Surrogate-model predictions

Formula, Theory, Remark, W_sep [J m⁻²]
film of hexagonal Zr3Al3C5(0001) on orthorhombic PdF4(110), ML-predicted r2SCAN+rVV10, this method failed a lab check: work of separation, 7.01